- Bi<sub>2</sub>O<sub>3</sub> in P6<sub>3</sub>, interstitial Na atom, under the most favorable growth conditions for the defect: ML-r2SCAN with HSE06 band edges (remark: further charges may be stable) formation energy with Fermi level in mid gap 0.50 eV